Estimates, from a fitted model

Each compound, then its ML-estimated longitudinal sound velocity [km s⁻¹]
Pd$_2$ZnTiO$_2$: 5.5
GeC$_{1.017}$B$_{0.012}$Al$_{0.003}$: 8.2
Ge$_{0.87}$Mn$_{0.035}$Mg$_{0.015}$Sm$_{0.08}$Te: 3.29
Mg$_2$SiH$_2$O$_5$: 7.1
K3Er3In2GeTe10: 2.70
CoHfSi: 5.6
Fe2SO2: 5.7
FeLuSb: 3.97
K$_8$Zn$_{17.13}$Cu$_{0.87}$Sb$_{28}$: 3.44
Ba$_{0.92}$Ni$_4$Sb$_{5.57}$Sn$_{6.43}$: 4.28
CsRb2I3: 2.21
tetragonal NiSb$_{1.2}$Zr$_{0.8}$ (#140): 4.94
Sr$_{0.92}$Co$_4$Sb$_{3.96}$Sn$_{8.04}$: 4.33
Bi$_2$RbCl$_7$: 2.58
AlNaGe$_2$O$_6$: 6.9
CuH$_8$C$_2$S$_2$N$_2$O$_4$: 3.98